At the ML-r2SCAN+D3 level, amorphous Ge22S21Si15Te42 (remark: a learned potential made the glass) shows a formation energy of -0.14 eV atom⁻¹.
According to ML-r2SCAN meta-GGA, amorphous Mg61Al39 oxynitride with 31% N (remark: a learned potential made the glass) has a formation energy of -2.26 eV atom⁻¹.